According to ML-r2SCAN+U, a (010) slab of SrMgFeF$_7$ (P1) has an ionization potential of 8.35 eV.
At the ML-HSE level, Mo incorporated on the Ba sublattice in barium metaborate (P2$_1$/c) (remark: further charges may be stable) shows a transition level above valence band (+1/0) of 3.70 eV.
According to ML-r2SCAN+rVV10, amorphous BAlSiO$_x$N$_y$ (B:Al:Si = 55:25:20, O:N = 64:36) (remark: a learned potential made the glass) has a density of 2.36 g/cm³.
At the ML-r²SCAN level, Rh dissolved in Cu at 700 K shows a free energy of segregation to grain boundaries of -0.13 eV.
According to ML-r2SCAN+rVV10, amorphous Sn63Ti32W5 oxide (remark: a learned potential made the glass) has a formation energy of -2.26 eV/atom.
At the ML-r2SCAN+U on a learned potential's paths level, vacancy-mediated Zn self-diffusion in Zn$_3$FeO$_4$ (Pmn2$_1$) (ion charge: 2, path: the easiest) shows a migration barrier of 0.93 eV.
At the ML-r2SCAN+rVV10 with HSE06 band edges level, Fm-3m Fe3Si(110) on P-1 CaGe2O5(010) (remark: this method failed a lab check) shows an electron barrier of 0.66 eV.
According to an ML model of a learned potential, amorphous Sb11Ge25As12Te35Se17 has a density of 5.17 g/cm³.
At the ML-r²SCAN level, LiRbN2O4 (Fdd2) shows an electronic permittivity of 2.24.
According to ML-HSE, BaSiTe$_3$ (P2$_1$/c) has an estimated band gap of 1.71 eV.
According to ML-r²SCAN, a (001) slab of TbVRu$_2$ (P4/mmm) has a surface energy of 1.48 J/m².
At the ML-r²SCAN level, Cr in Ni at 500 K shows a free energy of segregation to grain boundaries of -0.19 eV.
According to ML-r2SCAN+rVV10, I-4 Zr3Te(110) on F-43m YNiBi(110) (remark: this method failed a lab check) has a work of separation of 2.65 J/m².
At the ML-r²SCAN level, BaLa$_2$ZnC (Cm) shows an energy of formation of -0.13 eV per atom.
According to ML-r²SCAN, Ti3Si on amorphous HfSiO4 with 4.5 O/nm² between them (remark: a learned potential made the glass; this method failed a lab check) has an effective work function of 4.12 eV.
According to ML-r2SCAN+rVV10 with HSE06 band edges, monolayer Bi2Se3 on Sb(01-12) (remark: this method failed a lab check) has an electron barrier of -0.73 eV.